Estimated by a model fitted to DFT

{"compound": "Cmcm CaAg(010) on I41/amd Sn(110)", "method": "ML-r2SCAN+rVV10", "interface separation energy [J/m²]": 1.63}